Surrogate-model predictions

At the estimated r2SCAN+rVV10 level, α-W(110) on top of orthorhombic SrGd₂O₄(100) (remark: this method failed a lab check: work of separation) shows an ideal work of separation (W_sep) of 1.1 J m⁻².